Estimated by a model fitted to DFT

{"formula": "tetragonal PtS(112)/orthorhombic BaCl2(001)", "xc": "ML-estimated r2SCAN+rVV10", "W_sep [J m⁻²]": 0.98}
{"formula": "orthorhombic Ni2Ge(001)/orthorhombic YAlO3(001)", "xc": "ML-estimated r2SCAN+rVV10", "remark": "this method failed a lab check: work of separation", "W_sep [J m⁻²]": 1.64}
{"formula": "bcc Na(100)/half-Heusler YPtSb(100)", "xc": "ML-estimated r2SCAN+rVV10", "remark": "this method failed a lab check: work of separation", "W_sep [J m⁻²]": 0.95}
{"formula": "tetragonal Bi2O2Se(112)/orthorhombic AgCuS(100)", "xc": "ML-estimated r2SCAN+rVV10", "W_sep [J m⁻²]": 0.65}
{"formula": "tetragonal W5Si3(100)/bcc W(100)", "xc": "ML-estimated r2SCAN+rVV10", "W_sep [J m⁻²]": 3.87}
{"formula": "hexagonal WC(10-10)/cubic CsHgF3(100)", "xc": "ML-estimated r2SCAN+rVV10", "remark": "this method failed a lab check: work of separation", "W_sep [J m⁻²]": 1.28}
{"formula": "P6/mmm YSi2(10-10) on R-3m RbDyS2(0001)", "xc": "ML-estimated r2SCAN+rVV10", "remark": "this method failed a lab check: work of separation", "W_sep [J m⁻²]": 0.27}
{"formula": "oP10-CrB4(001)/C15 ZrW2(111)", "xc": "ML-estimated r2SCAN+rVV10", "W_sep [J m⁻²]": 5.67}
{"formula": "cementite-type Cr3C(011)/cubic Ir(110)", "xc": "ML-estimated r2SCAN+rVV10", "W_sep [J m⁻²]": 5.99}
{"formula": "I4/mcm Fe2B(001) on Pca21 ZrO2(110)", "xc": "ML-estimated r2SCAN+rVV10", "remark": "this method failed a lab check: work of separation", "W_sep [J m⁻²]": 1.96}
{"formula": "D03 Fe3Si(100)/L10 NbIr(101)", "xc": "ML-estimated r2SCAN+rVV10", "W_sep [J m⁻²]": 4.18}
{"formula": "hexagonal Pt2Si3(0001)/FeB-type ZrGe(001)", "xc": "ML-estimated r2SCAN+rVV10", "W_sep [J m⁻²]": 2.51}
{"formula": "P4/mmm TaRu(101) on Pn-3m SiC2N4(110)", "xc": "ML-estimated r2SCAN+rVV10", "remark": "this method failed a lab check: work of separation", "W_sep [J m⁻²]": 1.16}
{"formula": "cubic Mo3Ga(100)/hexagonal Ti(0001)", "xc": "ML-estimated r2SCAN+rVV10", "W_sep [J m⁻²]": 5.01}
{"formula": "Fm-3m SrS(100) on P63/mmc SrAgP(10-10)", "xc": "ML-estimated r2SCAN+rVV10", "W_sep [J m⁻²]": 0.7}
{"formula": "bcc W(111)/cubic FeRh(110)", "xc": "ML-estimated r2SCAN+rVV10", "W_sep [J m⁻²]": 4.75}